In place of calculations or measurements, all entries below give a machine-learned model's estimate of what the named method would yield. Some random noise has been added.

With the ML-HSE06 functional, the pair binding energy for N at a site normally held by O in the first coordination shell of Ta substituting for Sn in SnO2 (P42/mnm) (remark: all defects neutral) works out to 2.0 eV.
The pair binding energy (energy of the isolated neutral defects minus that of the neutral pair) that ML-HSE06 assigns to an interstitial Co atom with Mg occupying one Y site as its nearest neighbour in bixbyite Y2O3 is about 5.1 eV.
Entry for the Sn(100)-on-TaC(001) (rock salt structure) interface carrying N at a dose of 3.7e14 cm^-2 (remark: not checked against measurements): ML-r2SCAN separation energy per unit area (after relaxation, impurity kept on the side that minimizes the energy) = about 0.6 J/m2.
If you need the binding energy (drop in energy from two distant neutral defects to one neutral pair) for a single Mo interstitial paired with substitutional Cd on the Si site at nearest-neighbour distance in 4H-SiC, ML-HSE06 gives about 3.0 eV.
Note that the ML-HSE06 neutral complex binding energy for the 1NN complex of a single S atom replacing O with interstitial Zr in ZnO (P63mc) is -0.7 eV.
The ML-r2SCAN data give the interfacial dopant segregation energy for Cr3Si on Si(001) with Bi on a host lattice site at the interface (remark: an idealized interface) as -0.8 eV.
Evaluating the relaxed separation work for the interface between Au(111) and NaF(001) (rock salt structure) containing a sheet density of 1.2e15 H atoms per cm² (remark: not checked against measurements) with ML-r2SCAN gives about 0.2 J/m².
For Cu on the Si sublattice next to Zn occupying one Ge site in SiGe (F-43m), the pair binding energy (neutral charge states, negative if unbound) at the ML-HSE06 level of theory is 1.0 eV.
For reference, the ML-r2SCAN interfacial work of separation for TiAl(101) on HfO2(-111) (baddeleyite structure) with H at a coverage of 1/4 ML where the two meet (remark: not checked against measurements) is 0.84 J/m².
Entry for an interstitial Mo atom next to the N-on-P substitution in InP: ML-HSE06 pair binding strength (energy by which the neutral pair lies below its separate neutral constituents) = 1.0 eV.
With ML-HSE06, the total cluster binding energy for a single Be2Mg2V defect in germanium (remark: all defects neutral) is about 2.71 eV.
As for Mo(110) on Mo2N(001) (anti-anatase structure) with Zr at 0.44 monolayer coverage where the two meet (remark: not checked against measurements), the film-substrate work of separation (including relaxation, with the impurity remaining on the surface where it is more stable) with ML-r2SCAN comes out at 2.5 J/m².
The ML-r2SCAN+rVV10 prediction for the separation energy per unit area (after relaxation, impurity kept on the side that minimizes the energy) of an interface holding 9.9e14 F atoms per square centimetre between Sn(100) and LiF(001) (rock salt structure) (remark: this method failed a lab check: a work of adhesion's change between two substrates) is 0.5 J/m².
In this work, the vacancy-dopant cluster binding energy (amount by which the neutral cluster lies below all its isolated neutral parts) for a vacancy decorated with one Zn and two Ge on adjacent substitutional sites in silicon at the ML-HSE06 level is 2.8 eV.
The table lists the ML-HSE06 defect-defect binding energy for a single Al atom replacing Sn and an interstitial Li atom side by side in SnO2 (remark: all defects neutral) as 3.2 eV.
For an interstitial vanadium atom at the boundary between SiGe(001) and a film of La3Sn7 (remark: an idealized interface), the dopant segregation energy at the ML-r2SCAN level of theory is -1.0 eV.
The short answer is that the ML-r2SCAN+rVV10 work of separation (relaxed separated slabs minus the joined interface, per unit area, with the impurity on its preferred side) for Al(001)/Mo2C(110) (ζ-Fe2N structure) with C at a coverage of 0.38 ML between film and substrate (remark: this method has passed no lab check, and failed one on pairs that react) is 3.44 J/m².
Question: For Al at an interstitial site at the interface of MoIr3 on SiGe(001) (remark: an idealized interface), what is the energy of segregation (dopant at the optimal interface site minus dopant in the semiconductor) in ML-r2SCAN? Answer: about -4.21 eV.
